These calculated values have been blurred a little, so none is exact

When Mg on Zn's site next to N on O's site in wurtzite ZnO [P63mc] is calculated with approximate HSE (remark: the host may rearrange around Mg_Zn–N_O(+3); the host may rearrange around N_O(+3)), the binding energy (positive if they attract) (Mg_Zn(0) + N_O(+3) → Mg_Zn–N_O(+3)) is -0.13 eV.
We ran approximate HSE on a Sc<sub>Al</sub>-Mg<sub>Al</sub> pair in aluminum nitride and found that its binding energy (positive if they attract) (between neutral defects) is -0.01 eV.